Neural-network predictions for materials that may not exist.

Compound; Method; Remark; Formation energy [eV per atom]
glassy As11Ge6Te83; ML-r²SCAN+D3; a learned potential made the glass; 0.1
glassy Ga12S5Se83; ML-r²SCAN+D3; a learned potential made the glass; -0.1
glassy Si0.96Mg0.04O1.96; ML-r2SCAN; a learned potential made the glass; -2.9
amorphous Si53Y39Al8 oxynitride with 33% N; ML-r2SCAN; a learned potential made the glass; -2.6
glassy GaScOxNy (Ga:Sc = 87:13, O:N = 91:9); ML-r2SCAN; a learned potential made the glass; -2.3
amorphous As10Ge8Si4Te78; ML-r²SCAN+D3; a learned potential made the glass; 0.1
glassy Si0.45Sr0.39Al0.16O1.53; ML-r2SCAN; a learned potential made the glass; -3.2
amorphous As30Se20Si8S42; ML-r²SCAN+D3; a learned potential made the glass; -0.2
glassy Al0.63Y0.19Ti0.13Si0.05O1.59; ML-r2SCAN; a learned potential made the glass; -3.3
glassy As36Ge28S8Se28; ML-r²SCAN+D3; a learned potential made the glass; 0.0
glassy SiTiOxNy (Si:Ti = 89:11, O:N = 94:6); ML-r2SCAN; a learned potential made the glass; -2.8
glassy Si0.55Al0.37Sc0.08O1.775; ML-r2SCAN; a learned potential made the glass; -3.0
amorphous La52Al34Sr14 oxide; ML-r2SCAN; a learned potential made the glass; -3.4
glassy As18S8Se74; ML-r²SCAN+D3; a learned potential made the glass; 0.1
amorphous Ge17As22S61; ML-r²SCAN+D3; a learned potential made the glass; -0.2
amorphous Ge18Te55Se27; ML-r²SCAN+D3; a learned potential made the glass; 0.0
glassy Ge16Sb25Te59; ML-r²SCAN+D3; a learned potential made the glass; 0.0
glassy Al0.44Si0.44Y0.12O1.72; ML-r2SCAN; a learned potential made the glass; -3.1
glassy Ta0.5Si0.34Sc0.13La0.03O2.17; ML-r2SCAN; a learned potential made the glass; -3.0
glassy Ga43Sb14Te43; ML-r²SCAN+D3; a learned potential made the glass; -0.2
glassy SiMgTiOxNy (Si:Mg:Ti = 82:9:9, O:N = 61:39); ML-r2SCAN; a learned potential made the glass; -2.1
glassy Sb20Se49Si17Te14; ML-r²SCAN+D3; a learned potential made the glass; -0.2
glassy As31Ga10S59; ML-r²SCAN+D3; a learned potential made the glass; -0.2
amorphous Ge5Sb9S67Se19; ML-r²SCAN+D3; a learned potential made the glass; 0.0